| crystal | space group | system | functional | defect formation enthalpy ΔH_f [eV] |
|---|---|---|---|---|
| Cu3ZrSe3 | R-3 | neutral Se vacancy, Se-rich | ML-r2SCAN+rVV10 | 2.91 |
| Sr₄SbTe₂Br | P1̄ | neutral missing bromine atom (v_Br), Br-rich | ML-r2SCAN+rVV10 | 4.36 |
| V2AlC | P63/mmc | neutral C vacancy, C-rich | ML-DFT-r2SCAN | 2.48 |
| Li₁₀YZn₂Si₂Ge₂ | P4mm | neutral missing silicon atom (v_Si), Si-rich | ML-DFT-r2SCAN | 1.68 |
| PtTe₆ | R3̄ | neutral missing platinum atom (v_Pt), Pt-rich | ML-DFT-r2SCAN | 2.18 |
| Rb₂U₃HfO₁₂ | R3̄m | neutral missing oxygen atom (v_O), O-rich | ML-r2SCAN+U | 3.56 |
| Ni₂Se₇O₁₂ | P3̄m1 | neutral missing oxygen atom (v_O), O-rich | ML-DFT-r2SCAN | 2.00 |
| Ca9Co9Te2W4O36 | P-3 | neutral Co vacancy, Co-rich | ML-DFT-r2SCAN | 2.39 |